Estimates for ideal, clean interfaces

When TaB(010)/YSi(010) is calculated with estimated r²SCAN+rVV10, the work of separation per unit area is 2.85 J/m^2.